Values estimated by a neural network for materials that may not exist (not first-principles results):

* Mg5Au3 in P4/mmm, (001) surface: ML-DFT (r2SCAN) surface energy 0.84 J/m2
* MnGa35P36(100) in Cm: ML-DFT (r2SCAN) surface energy 0.98 J/m2
* Ba2GeSb3(111) in Pm: ML-r2SCAN+rVV10 surface energy 0.49 J/m2
* Fe3Co2Rh3(01-12) in R-3m: ML-DFT (r2SCAN) surface energy 2.42 J/m2
* V4N(01-11) in P3121: ML-DFT (r2SCAN) surface energy 2.51 J/m2
* Ca2Zr3GaO9 in Fdd2, (100) surface: ML-DFT (r2SCAN) surface energy 0.97 J/m2
* Sr4Sb2Te(001) in Pnma: ML-r2SCAN+rVV10 surface energy 0.63 J/m2
* Na2LiMoP2(130) in Ibam: ML-DFT (r2SCAN) surface energy 0.44 J/m2
* BiAsTe5 in I-4, (118) surface: ML-DFT (r2SCAN) surface energy 0.15 J/m2
* SeHfPd6(111) in Fm-3m: ML-DFT (r2SCAN) surface energy 1.12 J/m2
* Hf6MnAs2 in P-62m, (21-30) surface: ML-r2SCAN+rVV10 surface energy 2.09 J/m2
* Lu5GeS4(110) in I4/m: ML-r2SCAN+rVV10 surface energy 1.20 J/m2
* TeSe5 in P1, (02-1) surface: ML-r2SCAN+rVV10 surface energy 0.22 J/m2
* FeCo6Ni(113) in Amm2: ML-DFT (r2SCAN) surface energy 2.44 J/m2
* LiAcBi2(112) in P4/nmm: ML-r2SCAN+rVV10 surface energy 0.77 J/m2
* Zn3O2Se(010) in Cmc21: ML-DFT (r2SCAN) surface energy 0.63 J/m2